Estimated by a model fitted to DFT

## bcc W(110)/KPrS2(10-14) interface
ML-r²SCAN+rVV10 results
remark: this method failed a lab check: work of separation
work of separation: 1.27 J/m2

## Lu2Ti2O7(110)/cubic CdS(110) interface
ML-r²SCAN+rVV10 results
work of separation: 0.53 J/m2

## Cd(0001) on a B-terminated aluminium diboride-structured MgB2(10−14) substrate
ML-r²SCAN+rVV10 results
remark: this method has passed no lab check, and failed one on pairs that react
work of separation: 1.17 J/m2

## NdSe(100)/ThSe(100) interface
ML-r²SCAN+rVV10 results
work of separation: 1.45 J/m2